| crystal | theory | remark | result |
|---|---|---|---|
| zinc indium selenide (100)/gadolinium vanadate (110) heterostructure | ML-r2SCAN+rVV10 with HSE06 band edges | 4f levels left out | VBO (ZnIn2Se4 relative to GdVO4) 2.4 eV |
| GST124 (0001)/Ba5Sb4 (201) heterostructure | ML-r2SCAN+rVV10 with HSE06 band edges | - | VBO (GeSb2Te4 relative to Ba5Sb4) -0.2 eV |
| chromia (0001)/potassium bromide (110) heterostructure | ML-r2SCAN+rVV10 with HSE06 band edges | - | VBO (Cr2O3 relative to KBr) 0.5 eV |
| P6/mmm Li3N(11-20) on I4/mmm K2HgO2(001), fit 2 | ML-r2SCAN+rVV10 with HSE06 band edges | - | VBO (Li3N relative to K2HgO2) 2.3 eV |
| PZT 50/50 (110) [perovskite (100)]/LiRhO2 (10-14) heterostructure | ML-r2SCAN+rVV10 with HSE06 band edges | - | VBO (Pb2ZrTiO6 relative to LiRhO2) -0.7 eV |
| Pnma BaCu2Se2(100) on Pmc21 AlInN2(010) [wurtzite (10-10)] | ML-r2SCAN+rVV10 with HSE06 band edges | - | VBO (BaCu2Se2 relative to AlInN2) 1.1 eV |
| aluminum tetraoxycarbide (010)/potassium telluride (110) heterostructure, fit 2 | ML-r2SCAN+rVV10 with HSE06 band edges | - | VBO (Al4CO4 relative to K2Te) -2.0 eV |
| R-3m Ba3P2O8(0001) on P-3m1 Ag2BaS2(0001) | ML-r2SCAN+rVV10 with HSE06 band edges | - | VBO (Ba3P2O8 relative to Ag2BaS2) -1.5 eV |
| Ia-3 In2O3(100) on Fd-3m Si(111) | ML-r2SCAN+rVV10 with HSE06 band edges | - | VBO (In2O3 relative to Si) -2.4 eV |
| Pm-3m Rb3AuO(110) on F-43m TaRuSb(110) | ML-r2SCAN+rVV10 with HSE06 band edges | - | VBO (Rb3AuO relative to TaRuSb) -0.7 eV |
| hexagonal copper aluminum oxide (10-10)/tungsten diselenide (0001) heterostructure | ML-r2SCAN+rVV10 with HSE06 band edges | - | VBO (CuAlO2 relative to WSe2) -1.1 eV |
| lithium phosphate (100)/rubidium oxide (111) heterostructure | ML-r2SCAN+rVV10 with HSE06 band edges | - | VBO (Li3PO4 relative to Rb2O) -3.9 eV |
| Ca3AsN (110)/Sr3SiO (010) heterostructure | ML-r2SCAN+rVV10 with HSE06 band edges | - | VBO (Ca3AsN relative to Sr3SiO) -0.6 eV |
| P3121 Te(10-10) on Fm-3m SnTe(100) | ML-r2SCAN+rVV10 with HSE06 band edges | - | VBO (Te relative to SnTe) -0.5 eV |
| barium stannate (110)/scandium oxide (110) heterostructure | ML-r2SCAN+rVV10 with HSE06 band edges | - | VBO (BaSnO3 relative to Sc2O3) -0.3 eV |
| silicon disulfide (010)/thorium dioxide (110) heterostructure, fit 3 | ML-r2SCAN+rVV10 with HSE06 band edges | - | VBO (SiS2 relative to ThO2) -1.2 eV |